According to ML-r2SCAN+U, monoclinic cobalt vanadium oxide CoVO₃ in C2/c, #15 has a vib. free energy (1000 K) of -197 meV per atom.